These calculated values have been blurred a little, so none is exact.

The approximate r²SCAN result for the complex binding energy (isolated defects minus complex) for (Ge_Si–Si_N)^• formed from Ge_Si^× + Si_N^• of the Si_N-Ge_Si complex in beta-Si3N4 (remark: Ge_Si–Si_N(+1) can rearrange into a lower defect; the host may rearrange around Ge_Si–Si_N(+1); Ge_Si–Si_N can rearrange into a lower defect) is about 0.93 eV.
This section concerns the Se_As-S_As complex in zinc-blende GaAs, whose complex binding energy (isolated defects minus complex) for EF = Ev + Eg/2 in approximate HSE06 is -0.1 eV.
In approximate HSE06, the complex binding energy (isolated defects minus complex) for p-type limit, EF = Ev associated with F on O's site next to Ga on Ge's site in rutile GeO2 (P42/mnm) is about 0.2 eV.
The complex binding energy (isolated defects minus complex) for (Fe_Ga–N_O)^•••• formed from Fe_Ga^× + N_O^•••• for the N_O-Fe_Ga complex in beta-Ga2O3 (C2/m, monoclinic) (remark: the host may rearrange around Fe_Ga–N_O(+4); Fe_Ga–N_O(+4) may not be converged), according to approximate HSE06, is -0.21 eV.
The approximate r²SCAN number for the complex binding energy (isolated defects minus complex) for (Sc_Al–V_Al)′ formed from Sc_Al^× + V_Al′ of the V_Al-Sc_Al complex in wurtzite AlN (remark: Sc_Al–v_Al can rearrange into a lower defect; v_Al can rearrange into a lower defect) is about 0.42 eV.
Approximate r²SCAN | the O_C-O_C complex in 4H-SiC (remark: O_C–O_C(+4) may not be converged) | complex binding energy (isolated defects minus complex) for (O_C–O_C)^•••• formed from O_C^•• + O_C^•• | about -1.55 eV
In approximate PBE0, the complex binding energy (isolated defects minus complex) for (Nb_Hf–Si_Hf)′ formed from Nb_Hf′ + Si_Hf^× associated with the Si_Hf-Nb_Hf complex in baddeleyite-type HfO2 is about 0.11 eV.
Method: approximate HSE06; property: complex binding energy (isolated defects minus complex) for EF = Ev + Eg/2; structure: the N_O-F_O complex in zircon (ZrSiO4); value: about 0.4 eV.
System: the O_N-B_N complex in hexagonal BN; functional: approximate HSE06; complex binding energy (isolated defects minus complex) for (B_N–O_N)′ formed from B_N′′ + O_N^•: about 2.1 eV.
For the Li_i-Sc_Hf complex in m-HfO2, the complex binding energy (isolated defects minus complex) for (Sc_Hf–Li_i)^× formed from Sc_Hf′ + Li_i^• at the approximate HSE06 level of theory is about 0.28 eV.
When As on N's site next to Cd on Ga's site in wurtzite GaN (P63mc) (remark: As_N–Cd_Ga can rearrange into a lower defect) is treated with approximate r²SCAN, the complex binding energy (isolated defects minus complex) for (As_N–Cd_Ga)^• formed from As_N^• + Cd_Ga^× is about 0.5 eV.
Here the complex binding energy (isolated defects minus complex) for (Hf_Al–V_Al)^× formed from Hf_Al^• + V_Al′ for the V_Al-Hf_Al complex in θ-Al2O3 is given by approximate PBE0 as 0.60 eV.
The complex binding energy (isolated defects minus complex) for (As_B–H_i)^× formed from As_B^• + H_i′ obtained with approximate r²SCAN for the H_i-As_B complex in cubic BAs (F-43m, cubic) is about 1.50 eV.
